Compound	Space group	Method	Bulk elastic modulus [GPa]
Ti2RuO7	No. 8	ML-DFT-r2SCAN	167
RhP2	No. 205	ML-DFT-r2SCAN	180
V8As3Se	No. 99	ML-r2SCAN+rVV10	99
Ba4As2O	No. 139	ML-r2SCAN+rVV10	44.6